Estimated by a model fitted to DFT

Compound; Functional; Work of separation [J/m²]
R-3m AgInO2(11-20) on F-43m GaN(100); surrogate r2SCAN+rVV10; 1.8